Machine-learning estimates, not calculations

{"formula": "Ibam Ti6Ge5(011)/I41/amd Mo2N(100) stack", "xc": "surrogate r²SCAN+rVV10", "work of separation [J/m²]": 3.5}
{"formula": "Co(0001) deposited on orthorhombic perovskite-type NaTaO3(120)", "xc": "surrogate r²SCAN+rVV10", "remark": "this method failed a lab check: a work of adhesion's change between two substrates", "work of separation [J/m²]": 1.1}